The (100) surface plane of perovskite YScO3 (from the bulk band edges) was studied in ML-r2SCAN+U, where its valence band maximum below the vacuum level equals 6.4 eV. Within ML-DFT-r2SCAN, the (100) surface plane of Sr2MgTeO6 [C2/m, monoclinic] (from the bulk band edges) is found to have a valence band maximum below the vacuum level of 6.3 eV. The (101) surface plane of MnS2O7 [P-1, triclinic] (from the bulk band edges) was studied in ML-DFT-HSE06, where its valence band maximum below the vacuum level equals 9.2 eV. The (10-14) surface of CuCoO2 [R-3m] (from the bulk band edges) was studied in ML-DFT-HSE06, where its valence band maximum below the vacuum level equals 5.9 eV. Within ML-DFT-HSE06, the (010) surface of Li4PbO4 [Cmcm] (from the bulk band edges) is found to have a valence band maximum below the vacuum level of 6.6 eV. The (100) surface of BaSn2O3 [C2/c] (from the bulk band edges) was studied in ML-DFT-r2SCAN, where its valence band maximum below the vacuum level equals 4.3 eV. The (31-2) surface plane of AgBiS2 [C2/c, monoclinic] (from the bulk band edges) was studied in ML-DFT-r2SCAN, where its valence band maximum below the vacuum level equals 5.0 eV. The (111) surface plane of CaB2S4 [Pbcn, orthorhombic] (from the bulk band edges) was studied in ML-r2SCAN+rVV10, where its valence band maximum below the vacuum level equals 6.5 eV. Within ML-DFT-r2SCAN, the (100) surface of Mg3Cu4Ag6Ge3S14 [I41md] (from the bulk band edges) is found to have a valence band maximum below the vacuum level of 5.4 eV. The (01-1) surface plane of C6H8N2O6 [P-1, triclinic] (from the bulk band edges) was studied in ML-DFT-r2SCAN, where its valence band maximum below the vacuum level equals 6.4 eV. Within ML-r2SCAN+U, the (001) surface plane of K2NiO2 [I4/mmm, tetragonal] (from the bulk band edges) is found to have a valence band maximum below the vacuum level of 3.8 eV. The (100) surface of ZnTe [F-43m] (from the bulk band edges) was studied in ML-r2SCAN+rVV10, where its valence band maximum below the vacuum level equals 5.2 eV. Within ML-r2SCAN+rVV10, the (110) surface of Ga3AlSb4 [I-42m] (from the bulk band edges) is found to have a valence band maximum below the vacuum level of 4.8 eV. The (010) surface plane of KLi2BN2 [Cmm2, orthorhombic] (from the bulk band edges) was studied in ML-DFT-HSE06, where its valence band maximum below the vacuum level equals 2.5 eV. Within ML-DFT-HSE06, the (101) surface plane of Li2CoI4 [I-42m, tetragonal] (from the bulk band edges) is found to have a valence band maximum below the vacuum level of 7.2 eV. Within ML-DFT-HSE06, the (010) surface plane of Zn2TiO4 [C2/m, monoclinic] (from the bulk band edges) is found to have a valence band maximum below the vacuum level of 7.1 eV. Within ML-DFT-r2SCAN, the (0001) surface plane of Mg3Nb6O11 [P-3m1, trigonal] (from the bulk band edges) is found to have a valence band maximum below the vacuum level of 3.4 eV. Within ML-DFT-HSE06, the (0001) surface plane of Cs2Ba2SrO4 [P3m1, trigonal] (from the bulk band edges) is found to have a valence band maximum below the vacuum level of 2.1 eV. The (10-11) surface plane of TeSeN4 [R-3, rhombohedral] (from the bulk band edges) was studied in ML-DFT-r2SCAN, where its valence band maximum below the vacuum level equals 5.6 eV. Within ML-DFT-r2SCAN, the (110) surface of RbAlSi2O6 [C2/c] (from the bulk band edges) is found to have a valence band maximum below the vacuum level of 7.1 eV. Within ML-r2SCAN+rVV10, the (310) surface plane of LiIn2Br3 [Pnma, orthorhombic] (from the bulk band edges) is found to have a valence band maximum below the vacuum level of 5.2 eV. The (11-3) surface plane of V2O5 [C2/m, monoclinic] (from the bulk band edges) was studied in ML-DFT-r2SCAN, where its valence band maximum below the vacuum level equals 8.6 eV. The (10-14) surface plane of BiF3 [P-3c1, trigonal] (from the bulk band edges) was studied in ML-DFT-r2SCAN, where its valence band maximum below the vacuum level equals 8.3 eV. The (10-1) surface plane of Na2Cu2TeO6 [C2/m, monoclinic] (from the bulk band edges) was studied in ML-DFT-HSE06, where its valence band maximum below the vacuum level equals 6.5 eV.